At the ML-r2SCAN meta-GGA level, Y10Mg3Ni (21-30) [P6_3/mmc, no. 194] shows a H adsorption energy (r2SCAN) of -1.2 eV.